Neural-network predictions

ZnCdSiS4 [I-4], (110) surface / ML-r²SCAN+rVV10 / ionization potential 6.56 eV
Be7O6S (0001) [P6_3] / ML-r²SCAN+rVV10 / ionization potential 6.69 eV
AgBiO2 (001) [P2_1/m] / ML-r²SCAN+rVV10 / ionization potential 4.93 eV
LiMg2Sc3O4(BO3)2 (201) [Pbam] / ML-r²SCAN+U / ionization potential 6.01 eV
silver antimonate (110) [C2/m] / ML-DFT-r2SCAN / ionization potential 6.38 eV
LiCuZnSiS4 (010) [Pc] / ML-DFT-r2SCAN / ionization potential 5.39 eV
manganese gallium selenide (001) [P-42m] / ML-DFT-r2SCAN / ionization potential 5.70 eV
Ca2Al15O7F35 (001) [P4/nmm] / ML-DFT-r2SCAN / ionization potential 7.75 eV